# Approximate values from a learned model for real and hypothetical materials

Calculations on the InGaAs (In content 12.5%)/InAlAs (In content 12.5%) heterojunction on a (001) GaAs substrate with ML-HSE06 with spin–orbit coupling (remark: this method failed a lab check) yield an electron barrier from the first layer into the second of 0.29 eV. Calculations on the Re(10-10)/single-layer InSe junction with ML-r²SCAN+rVV10 yield a unrelaxed work of separation of 4.04 J/m². With ML-DFT (r2SCAN), we obtain for amorphous SiO2/HfO2 with an oxide layer of Ga, at 10.9×10¹⁴ cations/cm² (remark: a learned potential made the glass; this method failed a lab check; the HfO2 is largely crystalline) a threshold shift of 0.134 V. With ML-DFT (r2SCAN), we obtain for amorphous Mg57La43 oxide (remark: a learned potential made the glass) a static dielectric constant of 18.6. Calculations on Cs3Li6Co2HgH17 [P3m1, no. 156] with ML-DFT (r2SCAN) yield a hole mass of 31.0 m_e. Calculations on a (10-2) slab of Re8RuOs [C2, no. 5] with ML-DFT (r2SCAN) yield a work function of 4.89 eV. Calculations on Co0.84Si0.06B0.1 metallic glass with ML-DFT (r2SCAN) (remark: a learned potential made the glass) yield a formation energy of 0.03 eV/atom. Calculations on the interface between Au(001) and fluorite-type ThO2(110) with ML-r²SCAN+rVV10 with HSE06 band edges yield an electron barrier of 4.01 eV.